| crystal | functional | remark | work of separation [J/m²] |
|---|---|---|---|
| Fm-3m Cu(111) on Pm-3m ZrRu(111), fit 3 | ML-r2SCAN+rVV10 | this method failed a lab check | 3.49 |
| C2/c LaNbO4(010) on C2/m MnPS3(001) | ML-r2SCAN+rVV10 | this method failed a lab check | 0.37 |
| Fm-3m Li2S(111) on Cmc21 WP2(021) | ML-r2SCAN+rVV10 | this method failed a lab check | 0.44 |
| hexagonal CdSe(10-10) on Sr₄As₂O(001) | ML-r2SCAN+rVV10 | this method failed a lab check | 0.85 |
| Fm-3m BaS(100) on P42/mnm NiF2(100) | ML-r2SCAN+rVV10 | this method failed a lab check | 0.62 |
| R-3m TlSbTe2(01-12) on Pnma CsPbBr3(010) | ML-r2SCAN+rVV10 | this method failed a lab check | 0.34 |
| F-43m SiC(110) on C2/c ZrMo2O8(20-1) | ML-r2SCAN+rVV10 | this method failed a lab check | 1.91 |
| BP(110) on As₂Se₃(010) | ML-r2SCAN+rVV10 | this method failed a lab check | 0.55 |
| β-Co(110) on BaCu₂S₂(001) | ML-r2SCAN+rVV10 | this method failed a lab check | 2.61 |
| SrRuO₃(010) on SrAg₅(0001) | ML-r2SCAN+rVV10 | this method failed a lab check | 2.39 |
| Ni₃S₂(10-11) on RbLaO₂(10-14), coincidence cell 2 | ML-r2SCAN+rVV10 | this method failed a lab check | 0.88 |
| Pm-3n V3Sn(110) on R-3c Cr2O3(0001) | ML-r2SCAN+rVV10 | this method failed a lab check | 3.79 |
| HoTl(110) on MgCN₂(01-12) | ML-r2SCAN+rVV10 | this method failed a lab check | 0.79 |
| Hf₃Te₂(001) on BaAg₅(11-21) | ML-r2SCAN+rVV10 | this method failed a lab check | 0.78 |
| Mg(10-11) on Ag₂BaS₂(10-11) | ML-r2SCAN+rVV10 | this method failed a lab check | 0.85 |
| Pm-3m Ni3Ge(111) on R-3c Al2O3(01-12) | ML-r2SCAN+rVV10 | this method failed a lab check | 1.38 |